Approximate values from a learned model for real and hypothetical materials:

ML-r2SCAN shifted to the HSE06 gap gives SrCa7Zn4Se12 (Cmcm) a photon energy hν at the 1 per micron onset of direct absorption of 3.12 eV. ML-r2SCAN+rVV10 shifted to the HSE06 gap predicts that FrLa2CuSe4 (P6522) has a photon energy hν at the 1 per micron onset of direct absorption of 2.48 eV. ML-r2SCAN+U shifted to the HSE06 gap gives rhombohedral francium rubidium gallium fluoride (Fr2RbGaF6) (#166) a photon energy hν at the 1 per micron onset of direct absorption of 8.34 eV. ML-r2SCAN+U shifted to the HSE06 gap gives triclinic palladium indium fluoride (PdInF6) (#2) a photon energy hν at the 1 per micron onset of direct absorption of 2.95 eV. ML-r2SCAN+U shifted to the HSE06 gap gives monoclinic zinc vanadium oxide (Zn2VO6) (#14) a photon energy hν at the 1 per micron onset of direct absorption of 3.10 eV. ML-r2SCAN shifted to the HSE06 gap predicts that tetragonal Hg2GaKTe20O45 (#121) has a photon energy hν at the 1 per micron onset of direct absorption of 3.90 eV. ML-r2SCAN+rVV10 shifted to the HSE06 gap predicts that orthorhombic InSr2O3Br (#16) has a photon energy hν at the 1 per micron onset of direct absorption of 4.12 eV. ML-r2SCAN shifted to the HSE06 gap predicts that LaIrTeO6 (P-31c) has a photon energy hν at the 1 per micron onset of direct absorption of 3.02 eV. ML-r2SCAN+rVV10 shifted to the HSE06 gap predicts that rhombohedral strontium platinum bromide (SrPtBr6) (#166) has a photon energy hν at the 1 per micron onset of direct absorption of 2.28 eV. ML-r2SCAN+U shifted to the HSE06 gap gives monoclinic FeBaCaNaSi4O12 (#5) a photon energy hν at the 1 per micron onset of direct absorption of 4.44 eV. ML-r2SCAN+rVV10 shifted to the HSE06 gap predicts that tetragonal SnAlGaCdP4 (#82) has a photon energy hν at the 1 per micron onset of direct absorption of 2.13 eV. ML-r2SCAN shifted to the HSE06 gap predicts that monoclinic barium lutetium niobium oxide (BaLuNbO5) (#15) has a photon energy hν at the 1 per micron onset of direct absorption of 4.77 eV. ML-r2SCAN+rVV10 shifted to the HSE06 gap gives triclinic C13H10Cl2N2PdO (#2) a photon energy hν at the 1 per micron onset of direct absorption of 3.08 eV. ML-r2SCAN shifted to the HSE06 gap gives K4Np3CdBr4O23 (Cm) a photon energy hν at the 1 per micron onset of direct absorption of 3.54 eV. ML-r2SCAN+rVV10 shifted to the HSE06 gap gives tetragonal cadmium indium sulfide (CdIn2S4) (#121) a photon energy hν at the 1 per micron onset of direct absorption of 2.43 eV. ML-r2SCAN shifted to the HSE06 gap predicts that monoclinic strontium silver oxide (Sr2AgO3) (#12) has a photon energy hν at the 1 per micron onset of direct absorption of 1.42 eV. ML-r2SCAN+rVV10 shifted to the HSE06 gap gives trigonal cesium potassium sodium phosphide (Cs3KNa2P2) (#156) a photon energy hν at the 1 per micron onset of direct absorption of 1.27 eV. ML-r2SCAN shifted to the HSE06 gap with spin–orbit coupling predicts that YZrO2Se (P21/m) has a photon energy hν at the 1 per micron onset of direct absorption of 1.40 eV. ML-r2SCAN shifted to the HSE06 gap with spin–orbit coupling gives monoclinic rubidium actinium bismuth telluride (Rb3AcBi2Te6) (#12) a photon energy hν at the 1 per micron onset of direct absorption of 1.72 eV. ML-r2SCAN shifted to the HSE06 gap gives rhombohedral VKSeSO9 (#148) a photon energy hν at the 1 per micron onset of direct absorption of 3.03 eV. ML-r2SCAN+rVV10 shifted to the HSE06 gap gives tetragonal K2RbOI (#139) a photon energy hν at the 1 per micron onset of direct absorption of 2.31 eV. ML-r2SCAN+rVV10 shifted to the HSE06 gap gives triclinic C20H36Cl2CuN12Ba8 (#2) a photon energy hν at the 1 per micron onset of direct absorption of 3.92 eV. ML-r2SCAN shifted to the HSE06 gap predicts that CaGe2O5 (P-1) has a photon energy hν at the 1 per micron onset of direct absorption of 5.01 eV. ML-r2SCAN shifted to the HSE06 gap predicts that orthorhombic rubidium cobalt hydride (Rb3CoH6) (#62) has a photon energy hν at the 1 per micron onset of direct absorption of 4.45 eV.